Estimated by a model fitted to DFT

estimated HSE06 run on CaF2 (space group Fm-3m), As_F-Mn_Ca complex (remark: shallow levels aren't counted) finished: thermodynamic +2/+1 level above the valence band = 3.27 eV
ML-predicted HSE06 run on monoclinic HfO2, substitutional lutetium on the hafnium sublattice paired with a magnesium atom occupying a hafnium site (remark: shallow levels aren't counted) finished: E(+1/0) − E_VBM = 0.51 eV
surrogate HSE06 run on alpha-Ge, substitutional Cl on the Ge site and the In_Ge substitutional defect side by side finished: binding energy (Fermi level at the valence band's top) = 1.64 eV
ML-estimated HSE06 run on zinc-blende ZnS (space group F-43m), complex of F substituting for S and a Mo atom occupying a Zn site finished: binding energy associated with F_S(0) + Mo_Zn(0) → F_S–Mo_Zn(0) = 1.06 eV
estimated HSE06 run on wurtzite AlN, Ag_Al-Al_N complex finished: binding energy (Fermi level at the valence band's top) = 4.46 eV
ML-predicted HSE06 run on HfZrO4 (space group Pc), nearest-neighbour pair of an interstitial Li atom and a single Sr atom replacing Zr, an ordered alloy finished: fixed-charge binding energy (q = +2) = 0.16 eV
estimated HSE06 run on h-BN (space group P63/mmc), Nb occupying one B site and Be at an interstitial site on neighbouring sites finished: stabilization energy of the pair in Nb_B(-1) + Be_i(0) → Nb_B–Be_i(-1) = 2.7 eV
ML-predicted r2SCAN run on CdTe (space group F-43m), Cu migration by the interstitial mechanism, zinc-blende, charge +2 finished: activation energy for migration = 0.5 eV
ML-estimated HSE06 run on Si2N2O (space group Cmc21), complex of F occupying one O site and Ge at a site normally held by Si at nearest-neighbour separation (remark: shallow levels aren't counted) finished: transition level above valence band (-1/-3) = 6.18 eV
ML-estimated HSE06 run on 3C-SiC (space group F-43m), complex of substitutional Ag on the C sublattice and a Si vacancy (remark: shallow levels aren't counted) finished: 0/-1 level, VBM-referenced = 1.32 eV
ML-predicted HSE06 run on bulk 2H-WSe2, empty W lattice site in the first coordination shell of the Sr-on-W substitution finished: binding energy for all-neutral constituents = 2.76 eV
estimated HSE06 run on cubic diamond (C), Ti on C's site next to interstitial Fe finished: fixed-charge binding energy for Ti_C(0) + Fe_i(-1) → Ti_C–Fe_i(-1) = 2 eV
ML-estimated HSE06 run on alpha-SnO, Ti in place of one Sn atom beside K in place of one Sn atom finished: binding energy of the pair in charge state 0 = 0.17 eV
ML-HSE06 run on bixbyite In2O3, O at an interstitial site next to S on the O sublattice finished: binding energy in the neutral charge state = 0.95 eV
estimated HSE06 run on anatase TiO2, Sn on the Ti site next to a C interstitial (remark: shallow levels aren't counted) finished: energy of the +1/0 transition above the valence band top = 3.47 eV
ML-HSE06 run on α-Al2O3, Hf on Al's site next to Se on O's site (remark: shallow levels aren't counted) finished: energy of the +3/+2 transition below the conduction band bottom = 7.13 eV
ML-estimated HSE06 run on baddeleyite (ZrO2), substitutional Hf on the Zr site and Si on the O sublattice side by side finished: pair binding energy for a Fermi level at the host's own trapped hole's level = 0.18 eV
estimated r2SCAN run on ZnO (space group P63mc), migration of interstitial sulfur, wurtzite, charge +4 finished: migration enthalpy = 1.68 eV
surrogate HSE06 run on α-quartz SiO2, single Li atom replacing Si paired with Fe on the Si sublattice at nearest-neighbour distance finished: binding energy (positive if they attract) (Fermi level at the valence band's top) = 0.76 eV
ML-HSE06 run on crystalline InGaZnO4, with Ga and Zn ordered in rows, N atom occupying an O site beside Be in place of one Zn atom (remark: shallow levels aren't counted) finished: E(0/-1) − E_VBM = 2.17 eV
surrogate HSE06 run on sphalerite ZnSe, Al on Zn's site next to interstitial Fe (remark: shallow levels aren't counted) finished: distance of the +2/+1 level below the conduction band = 1.28 eV
estimated HSE06 run on rutile SnO2, N on O's site next to interstitial H finished: binding energy (positive if they attract) (Fermi level at the valence band's top) = -1.22 eV
ML-predicted HSE06 run on Sc2O3 (space group Ia-3), W interstitial, q = +4, bixbyite finished: migration enthalpy = 2.21 eV
ML-predicted HSE06 run on zincblende SiGe, complex formed by Si-site vanadium and Li in an interstitial position, ordered mixed crystal finished: binding energy Eb for (vanadium_Si–Li_i)^{×} from vanadium_Si′ + Li_i^{•} (energy released on pairing) = 0.63 eV
ML-estimated HSE06 run on diamond cubic Si (space group Fd-3m), extra F atom between lattice sites in the first coordination shell of the N_i defect finished: binding energy (positive if they attract) (between neutral defects) = 2.43 eV
surrogate HSE06 run on β-Ga2O3, single Li atom replacing Ga and substitutional La on the Ga site side by side (remark: shallow levels aren't counted) finished: -1/-2 level relative to the VBM = 1.92 eV
surrogate HSE06 run on zinc-blende GaP, interstitial Cl immediately neighbouring one Mg atom in place of a host Ga atom finished: complex binding energy, Mg_Ga(-1) + Cl_i(0) → Mg_Ga–Cl_i(-1) = 0.45 eV
ML-HSE06 run on zinc-blende AlAs (space group F-43m), first-neighbour pair formed by N occupying one As site and Zn occupying one Al site finished: binding energy (positive if they attract) (N_As(0) + Zn_Al(-1) → N_As–Zn_Al(-1)) = 0.26 eV
surrogate HSE06 run on InP (space group F-43m), Ni migration by the interstitial mechanism, zinc-blende, charge 0 finished: hopping barrier for long-range diffusion = 0.73 eV
ML-estimated HSE06 run on ceria (CeO2), Cd_Ce substitutional defect in the first coordination shell of interstitial Fe finished: binding energy associated with Cd_Ce(-2) + Fe_i(0) → Cd_Ce–Fe_i(-2) = 0.71 eV
estimated HSE06 run on hexagonal La2O3 (space group P-3m1), As_La-Sb_La pair (remark: shallow levels aren't counted) finished: energy of the -4/-6 transition above the valence band top = 4.73 eV
ML-estimated HSE06 run on bixbyite Y2O3, one Te atom in place of a host O atom paired with the Ta_Y substitutional defect at nearest-neighbour distance finished: binding energy of the complex formed via Ta_Y(-1) + Te_O(-1) → Ta_Y–Te_O(-2) = 1.43 eV